# Estimates from a network trained on simulations for known or invented materials (not first-principles results)

formula  space group  case  theory  remark  result
monoclinic dipotassium carbonate (K$_2$CO$_3$)  C2/c  N$_{O}$ defect, in the growth that favours it most  ML-r2SCAN with HSE06 band edges  further charges may be stable  formation energy for E$_F$ in the middle of the band gap 1.79 eV
monoclinic scandium sesquisulfide (Sc$_2$S$_3$)  C2/m  F$_{S}$ defect, in the growth that favours it most  ML-r2SCAN with HSE06 band edges  further charges may be stable  formation energy for E$_F$ in the middle of the band gap 0.05 eV
tetragonal Ca$_4$ScAsS$_4$  I4/mmm  As$_{i}$ defect, in the growth that favours it most  ML-r2SCAN with HSE06 band edges  further charges may be stable  formation energy for E$_F$ in the middle of the band gap 2.84 eV
tetragonal ScInBi$_2$O$_6$  P4/mbm  Bi$_{i}$ defect, in the growth that favours it most  ML-r2SCAN with HSE06 band edges  further charges may be stable  formation energy for E$_F$ in the middle of the band gap 3.88 eV
orthorhombic calcium gallate (CaGa$_2$O$_4$)  Pnma  N$_{O}$ defect  an ML model of the study of a defect (r2SCAN, against HSE06's band edges)  further charges may be stable  ΔH$_f$ of the defect at E$_F$ = E$_{VBM}$ + E$_g$/2 in its most favorable growth limit 2.31 eV
HfZr3O8  P1  interstitial Co, in the growth that favours it most  ML-r2SCAN with HSE06 band edges  further charges may be stable  formation energy for E$_F$ in the middle of the band gap 2.62 eV
cubic InGa$_7$As$_8$  F$\bar{4}$3m  Nb$_{In}$ defect, in the growth that favours it most  ML-r2SCAN with HSE06 band edges  further charges may be stable  formation energy for E$_F$ in the middle of the band gap 1.93 eV
monoclinic Li$_2$GaSiSeS$_3$  Cm  Sc$_{Si}$ defect, in the growth that favours it most  ML-r2SCAN with HSE06 band edges  further charges may be stable  formation energy for E$_F$ in the middle of the band gap 1.47 eV